Neural-network predictions for real and hypothetical materials (not first-principles results):

Formula, Symmetry, System, Functional, Remark, Result
Ge3TeC3IO4, P-1, at 300 K, ML-r2SCAN+rVV10, -, lattice thermal conductivity κl in the absence of isotopic disorder 2.1 W/m·K
orthorhombic RaB2O4, No. 58, -, ML-r2SCAN+rVV10, -, ΔHf -2.9 eV atom⁻¹
cubic cadmium sulfide, No. 225, "Cd vacancy (V_Cd) diffusion, ion charge: 2, path: the easiest", ML-HSE06 on a learned potential's paths, -, diffusion energy barrier 0.8 eV
hexagonal C(0001) on an InVO4(001) substrate, -, -, ML-r2SCAN+rVV10 with HSE06 band edges, this method failed a lab check, φBn 1.9 eV
tetragonal K2MgCdAs2, No. 115, "Cd vacancy (V_Cd) diffusion, ion charge: 2, path: the easiest", ML-r2SCAN+rVV10 on a learned potential's paths, -, diffusion energy barrier 1.2 eV
Ag2ZnSiSe4, I-4, "Si on Zn's site, in the growth that favours it most", ML-r2SCAN with HSE06 band edges, further charges may be stable, formation energy for EF in the middle of the band gap 1.5 eV
Y2ScIn, P4/mmm, (110) surface, ML-RPBE, -, adsorption energy of CO calculated with the RPBE functional -2.8 eV
triclinic K7Ba11Ti2Cu7O22, No. 2, -, ML-HSE, -, estimated energy gap 3.4 eV
β-Al1.5In0.25Ga0.25O3/β-In0.25Al0.75GaO3 interface on β-In0.25Ga1.75O3(010), -, -, an ML model of a dielectric-dependent hybrid+SOC, this method failed a lab check, conduction-band edge of the second layer above that of the first layer -0.4 eV
orthorhombic strontium pyroantimonate, No. 63, "Sr and Sb on each other's sites, charge: 0", ML-r²SCAN, -, site-exchange energy for two neighboring atoms 4.8 eV
rock salt-structured ScN(001) with an Au(111) overlayer, -, -, ML-r2SCAN+rVV10 with HSE06 band edges, -, φBn 0.2 eV
LiSm2YTe5, Cmc21, (100) surface, ML-r2SCAN+rVV10, 4f levels left out, ionization energy 5.3 eV
Cs5Co9CuAs10, Pmm2, (102) surface, ML-RPBE, -, surface energy 0.3 J/m²
trigonal SrGeSi4, No. 164, -, ML-r²SCAN, -, shear modulus of elasticity 51 GPa
monolayer SnO on Ir(111), -, -, ML-r2SCAN+rVV10 with HSE06 band edges, this method failed a lab check, φBn 1.7 eV
orthorhombic Y6Ir2Ge (105) surface, No. 71, -, ML-r²SCAN, -, WF 3.2 eV